Neural-network predictions for real and hypothetical materials (not calculations).

ML-r2SCAN+rVV10 predicts that Nb-terminated niobium diboride (0001) with a CuAu (101) overlayer (remark: this method failed a lab check) has a work of separation of 4.06 J/m².
ML-r2SCAN+rVV10 with HSE06 band edges predicts that vanadium nitride (100)/monolayer hafnium disulfide (remark: this method failed a lab check) has an electron barrier of 0.26 eV.